Surrogate-model predictions

At the estimated r2SCAN+rVV10 level, TaGe₂(10-11) with a Ti₂AlN(0001) overlayer shows a work of separation W_sep of 4.1 J m⁻².
At the estimated r2SCAN+rVV10 level, a film of Fe(110) on B-terminated aluminium diboride-structured YB₂(0001) (remark: this method has passed no lab check, and failed one on pairs that react) shows a work of separation W_sep of 5.71 J m⁻².
At the estimated r2SCAN+rVV10 level, BaTe₂(100) with a Ti(10-10) overlayer (remark: this method failed a lab check: work of separation) shows a work of separation W_sep of 2.38 J m⁻².
According to estimated r2SCAN+rVV10, tetragonal ZrO₂(100) with a Mo₃Ge(100) overlayer (remark: this method failed a lab check: work of separation) has a work of separation W_sep of 1.75 J m⁻².
According to estimated r2SCAN+rVV10, WS₂(0001) with a Pd₅B₂(100) overlayer (remark: this method failed a lab check: work of separation) has a work of separation W_sep of 1.13 J m⁻².
At the estimated r2SCAN+rVV10 level, P21/m HfTe3(001) on Fd-3m Si(100) (remark: this method failed a lab check: work of separation) shows a work of separation W_sep of 0.9 J m⁻².
At the estimated r2SCAN+rVV10 level, Fm-3m HfC(100) on P-3m1 CaMg2Sb2(0001) (remark: this method failed a lab check: work of separation) shows a work of separation W_sep of 0.92 J m⁻².
According to estimated r2SCAN+rVV10, Cmcm YGe3(001) on Cmcm LaRh(010) has a work of separation W_sep of 1.79 J m⁻².
According to estimated r2SCAN+rVV10, Ta₂B(101) with a Hf₂S(0001) overlayer has a work of separation W_sep of 4.55 J m⁻².
According to estimated r2SCAN+rVV10, MgO(100) with a Co₂MnGa(100) overlayer (remark: this method failed a lab check: work of separation) has a work of separation W_sep of 1.81 J m⁻².
According to estimated r2SCAN+rVV10, LaZn₅(0001) with a Nb₆C₅(11-1) overlayer has a work of separation W_sep of 2.97 J m⁻².
At the estimated r2SCAN+rVV10 level, F-43m AlP(100) on Amm2 KNbO3(100) shows a work of separation W_sep of 1.07 J m⁻².
At the estimated r2SCAN+rVV10 level, ferroelectric orthorhombic ZrO₂(100) with a K₂PdCl₄(001) overlayer shows a work of separation W_sep of 0.25 J m⁻².
At the estimated r2SCAN+rVV10 level, MgCN₂(01-12) with a NaMgF₃(010) overlayer shows a work of separation W_sep of 0.82 J m⁻².
According to estimated r2SCAN+rVV10, Fm-3m Cu(110) on Fm-3m NaBr(100) (remark: this method failed a lab check: work of separation) has a work of separation W_sep of 0.46 J m⁻².
At the estimated r2SCAN+rVV10 level, HfRu(100) with a TaAs₂(20-1) overlayer shows a work of separation W_sep of 3.59 J m⁻².
According to estimated r2SCAN+rVV10, Fm-3m Cu(111) on F-43m GaN(100) (remark: this method failed a lab check: work of separation) has a work of separation W_sep of 3.26 J m⁻².
According to estimated r2SCAN+rVV10, V₃Si(100) with an In(110) overlayer has a work of separation W_sep of 2.45 J m⁻².
At the estimated r2SCAN+rVV10 level, Im-3m V(110) on Fm-3m NaI(100) (remark: this method failed a lab check: work of separation) shows a work of separation W_sep of 0.56 J m⁻².
According to estimated r2SCAN+rVV10, Hf₂Te(001) with a Ti(0001) overlayer has a work of separation W_sep of 2.48 J m⁻².
According to estimated r2SCAN+rVV10, YbIn(110) with a Hf₂Te(001) overlayer has a work of separation W_sep of 1.32 J m⁻².
According to estimated r2SCAN+rVV10, GaSe(0001) [P6₃/mmc] with a CaF₂(111) overlayer has a work of separation W_sep of 0.32 J m⁻².
According to estimated r2SCAN+rVV10, monoclinic Ga₂O₃(100) with a V₂B₃(010) overlayer (remark: this method failed a lab check: work of separation) has a work of separation W_sep of 2.72 J m⁻².
According to estimated r2SCAN+rVV10, P63/mmc Ru(10-10) on R-3m LaCuO2(11-20) (remark: this method failed a lab check: work of separation) has a work of separation W_sep of 1.58 J m⁻².
According to estimated r2SCAN+rVV10, AlGaAs₂(001) [zincblende (100)] with a Nb(111) overlayer (remark: this method failed a lab check: work of separation) has a work of separation W_sep of 3.32 J m⁻².
At the estimated r2SCAN+rVV10 level, Bi₂TeO₆(010) with a ScSe(100) overlayer (remark: this method failed a lab check: work of separation) shows a work of separation W_sep of 3.18 J m⁻².
At the estimated r2SCAN+rVV10 level, BaHfN₂(001) with a Mg(0001) overlayer (remark: this method failed a lab check: work of separation) shows a work of separation W_sep of 0.53 J m⁻².
At the estimated r2SCAN+rVV10 level, NdB₃O₆(10-1) with a rhombohedral CuAlO₂(01-12) overlayer shows a work of separation W_sep of 0.89 J m⁻².
At the estimated r2SCAN+rVV10 level, Im-3m V(110) on P63/mmc Cd(10-11) shows a work of separation W_sep of 2.8 J m⁻².
At the estimated r2SCAN+rVV10 level, FeRh(100) with a CaAg(111) overlayer shows a work of separation W_sep of 2.72 J m⁻².
At the estimated r2SCAN+rVV10 level, P6/mmm ZrB2(11-20) on Cmcm InVO4(011) (remark: this method failed a lab check: work of separation) shows a work of separation W_sep of 2.21 J m⁻².
According to estimated r2SCAN+rVV10, LiZnP(110) with a BaSnO₃(100) overlayer has a work of separation W_sep of 1.39 J m⁻².